Surrogate-model predictions

estimated HSE06 gives the (Sn_Ga + Na_Ga) complex in beta-gallium sesquioxide (C2/m) an E_b for (Na_Ga-Sn_Ga)^- from Na_Ga^2- + Sn_Ga^+ (energy released on pairing) of 0.87 eV.
surrogate HSE06 gives the (Ta_W + Si_Se) complex in 2H-tungsten(IV) selenide (remark: shallow levels aren't counted) a trap level E_t − E_v (2-/-) of 1.12 eV.
ML-predicted HSE06 gives the (Ta_W + Cd_W) complex in 2H-tungsten(IV) sulfide (remark: shallow levels aren't counted) a trap level E_t − E_v (2-/-) of 0.84 eV.
estimated HSE06 gives a vacancy of Si next to interstitial Be in β-Si3N4 (P63/m) (remark: shallow levels aren't counted) a trap level E_t − E_v (3-/2-) of 5.26 eV.